To the reader: each result here is what a machine-learned model estimates the named functional would give, not a calculation or measurement. Some random noise has been added.

With the ML-estimated r2SCAN functional, the relaxed separation work for Sb(0001) deposited over 1.1e15 S atoms per square centimetre on ZnO(10-10) (wurtzite structure) (remark: not checked against measurements) works out to 0.2 J/m².
Here the interfacial work of separation for the Co(0001)/molybdenum disilicide-type MoSi2(001) interface after the addition of N at 0.17 monolayer coverage (remark: not checked against measurements) is given by ML-estimated r2SCAN as 3.6 J/m².
Density functional theory with ML-estimated HSE06 puts the binding energy (drop in energy from two distant neutral defects to one neutral pair) for a complex of Ta occupying one Cd site and the Ta interstitial at nearest-neighbour separation in CdTe (F-43m) at about 1.86 eV.
Property: pair binding strength (energy by which the neutral pair lies below its separate neutral constituents); system: Bi on the Si sublattice and substitutional Ag in adjacent positions in the silicon lattice; ML-estimated HSE06 value: about 1.4 eV.
Checked the ML-estimated r2SCAN relaxed work of separation for the Co(0001)/fluorite-type CeO2(111) interface after the addition of 0.64 ML of F (remark: not checked against measurements) and got 0.61 J/m².
